Learned estimates of DFT results for known or invented materials (not calculations):

1. tetragonal O4TbV (space group No. 88): ML-r2SCAN+U (remark: 4f levels left out) estimated VBM–CBM gap 3.19 eV
2. monoclinic AuCuSe2Y (space group No. 6): ML-r²SCAN estimated VBM–CBM gap 0.00 eV
3. tetragonal Ca2ClPd (space group No. 123): ML-r²SCAN estimated VBM–CBM gap 0.00 eV
4. Si11Ge2Bi8O38 (space group Pm): ML-r2SCANh estimated VBM–CBM gap 4.52 eV
5. orthorhombic Br2Cs2MnO6V2 (space group No. 35): ML-r2SCAN+U estimated VBM–CBM gap 2.32 eV
6. orthorhombic Co2Sn7Sr3 (space group No. 65): ML-r²SCAN estimated VBM–CBM gap 0.00 eV
7. Sr3Ni6As4Se2 (space group Immm): ML-r²SCAN estimated VBM–CBM gap 0.00 eV
8. tetragonal MnPt3Sn4Sr2 (space group No. 115): ML-r²SCAN estimated VBM–CBM gap 0.00 eV
9. tetragonal BaGe4Pd2 (space group No. 136): ML-r²SCAN estimated VBM–CBM gap 0.00 eV
10. rhombohedral Br2N2SY4 (space group No. 166): ML-r²SCAN estimated VBM–CBM gap 0.00 eV
11. cubic Al2MoN4 (space group No. 227): ML-r²SCAN estimated VBM–CBM gap 1.86 eV
12. hexagonal CsMgPO4·6H2O: ML-r2SCAN+rVV10 estimated VBM–CBM gap 5.55 eV